| Crystal | Symmetry | Functional | Remark | Result |
|---|---|---|---|---|
| Y3Mg3Hg12Pd4 | F-43m | ML-DFT (PBEsol) | - | bulk elastic modulus 82 GPa |
| crystalline Cr$_{3}$NbN$_{4}$ gate electrode on amorphous Al$_{2}$O$_{3}$, with 4.5 O/nm² at the interface | - | ML-r2SCAN meta-GGA | a learned potential made the glass | work of separation with slabs frozen at the interface geometry 3.05 J m-2 |
| diamond (001) with a Zr$_{3}$Ir overlayer | - | ML-r2SCAN meta-GGA | - | interface energy 2.84 J m-2 |
| film of NdS$_{2}$ (100) [P2$_{1}$/c] on Li$_{2}$O (111) [Fm-3m] | - | ML-r2SCAN+rVV10 with HSE06 band edges | 4f levels left out | valence-band edge of NdS$_{2}$ above that of Li$_{2}$O -0.23 eV |